Predictions of a model fitted to DFT for possibly hypothetical materials.

Within ML-r2SCAN, TcIrCo2O6 (R3) is found to have a lowest energy among non-FM spin configurations, referenced to FM of -66 meV per magnetic atom.
Within ML-r2SCAN, In2AgAsS2 (I-4m2) is found to have a total integrated IR intensity of 1583 km/mol.
Within ML-r2SCAN, Fe4Pt8Al3Si (R-3m) is found to have a spin polarization P at the Fermi energy of -33 %.
Within ML-r2SCAN shifted to the HSE06 gap, Al2ScF9 (P-3m1) is found to have a refractive index in the long-wavelength limit of 1.370.
Within ML-r2SCAN, SnAl3Zn4La2 (P-4m2) is found to have a bulk-to-shear modulus ratio of 1.85.
amorphous Si61Cu29P5Zr5 oxynitride with 40% N was studied in ML-r2SCAN with HSE06's shift (remark: a learned potential made the glass; this method failed a lab check), where its n at 633 nm equals 1.871.
Within ML-r2SCAN, Nb2TaSc9O3 (Cmcm) is found to have a wavelength at the reflectance minimum of 498 nm.
Within ML-r2SCAN with spin–orbit coupling, Cu3Ag3As2PO12 (P1) is found to have a VB spin splitting of 5.40 meV.